# Learned estimates of DFT results for real and hypothetical materials (not calculations)

Formula; Symmetry; Case; Method; Remark; Result
FeMg4Lu3O10; No. 9; -; ML-r²SCAN+U and HSE06; -; low-frequency dielectric constant 13.8
Cr dissolved in Ru at 600 K; -; -; ML-r2SCAN meta-GGA; -; segregation free energy at grain boundaries (ΔF_seg) -0.18 eV
(Sc,Ta)Ox-inserted amorphous SiO2/HfO2 (inserted cations: 75% Sc, 25% Ta); -; -; ML-r2SCAN meta-GGA; "a learned potential made the glass; this method failed a lab check; the HfO2 is largely crystalline"; threshold-voltage change (ΔVTH) -0.100 V
CsSbTeO6; No. 149; -; ML-r2SCAN meta-GGA; -; electronic dielectric constant 2.90
Mg3P2O8 (011) [P21/c]/Sr2PdO3 (101) [Immm], lattice match 2; -; -; ML-r²SCAN+rVV10 with HSE06 band edges; -; VBM of Mg3P2O8 relative to Sr2PdO3 -3.88 eV
MgS (100) [Fm-3m]/PdS (110) [P42/m]; -; -; ML-r²SCAN+rVV10 with HSE06 band edges; -; VBM of MgS relative to PdS -0.19 eV
RhIrCo4Sc2C2; No. 123; -; ML-r2SCAN meta-GGA; -; shear elastic modulus 103 GPa
BeAg2GeSe4; No. 115; Ga_Ge center; ML-r²SCAN+rVV10 with HSE06 band edges; further charges may be stable; acceptor ionization energy (1−/0) 0.09 eV
Cs2Dy2Te5Mo2O20; No. 2; -; ML-r²SCAN+rVV10; -; E_f -2.03 eV/atom
trinickel aluminide (Ni3Al); No. 221; -; ML-r2SCAN meta-GGA; -; bulk modulus B 203 GPa
Ag3Sr2Ge; No. 26; -; ML-r2SCAN meta-GGA; -; predicted VBM–CBM gap 0.00 eV
MgZr5; No. 155; -; ML-r2SCAN meta-GGA; -; shear elastic modulus 38.2 GPa
crystalline Ti3SiN4/amorphous HfO2 stack; -; -; ML-r2SCAN meta-GGA; a learned potential made the glass; work of adhesion Wad for rigid separation 2.14 J m-2
YCuS2 (101) [Pnma] on GeO2 (110) [I-42d], lattice match 2; -; -; ML-r²SCAN+rVV10; this method failed a lab check; ideal work of separation (W_sep) 1.37 J m-2
ScPd on 4H-SiC(000-1); -; -; ML-r²SCAN with HSE06 band edges; this method failed a lab check; barrier height ΦBn 1.74 eV
CuS2 on InAlAs2(001); -; -; ML-r2SCAN meta-GGA; -; interfacial energy -0.20 J m-2
Te5Ir2Pd8Se; No. 217; (310) surface plane; ML-RPBE; -; work function φ 4.55 eV
TlCsGeS3; No. 1; -; ML-HSE06 hybrid DFT; -; electronic dielectric constant 4.45
C30H22Cl2CuN2O12; P-1; -; ML-HSE06 hybrid DFT; -; predicted VBM–CBM gap 3.38 eV
a-Ta–Ca–O–N (23.7 at.% Ta, 17.9 at.% Ca, 21 at.% O and 37.4 at.% N); -; -; ML-r2SCAN meta-GGA; a learned potential made the glass; ε(0) 18.7
H dissolved in Rh at 500 K; -; -; ML-r2SCAN meta-GGA; -; segregation free energy at grain boundaries (ΔF_seg) -0.39 eV
Ti20CaSrK4O44; No. 71; -; ML-r2SCAN meta-GGA; -; predicted VBM–CBM gap 3.15 eV
tin dioxide (SnO2); No. 29; F_O center; ML-DD-RSH-CAM; further charges may be stable; (0/1+) charge transition level above the VBM 4.11 eV
YGa2 on a CdS (0001) substrate; -; -; ML-r²SCAN with HSE06 band edges; this method failed a lab check; barrier height ΦBn -0.42 eV
ScZnO; No. 148; (10-14) surface plane; ML-r2SCAN meta-GGA; -; surface energy per unit area 0.89 J m-2
Bi2SF4; No. 166; -; ML-r²SCAN+rVV10; -; E_f -2.06 eV/atom
C5H8LiNO4; No. 13; -; ML-r²SCAN+rVV10; -; mh* 6.2 m0
Ge2SnAs3; No. 12; V_Sn center; ML-r²SCAN+rVV10 with HSE06 band edges; further charges may be stable; acceptor ionization energy (1−/0) 0.39 eV
Cs2HgSnTe4; I-42m; -; ML-r2SCAN meta-GGA; -; mh* 0.90 m0
CuLiSiS3; No. 2; -; ML-r²SCAN+rVV10; -; bulk modulus B 42.2 GPa
Re dissolved in Cu at 500 K; -; -; ML-r2SCAN meta-GGA; -; segregation free energy at grain boundaries (ΔF_seg) -0.26 eV
Ag3Mg2Y; No. 123; -; ML-GGA-PBEsol; -; E_f -0.23 eV/atom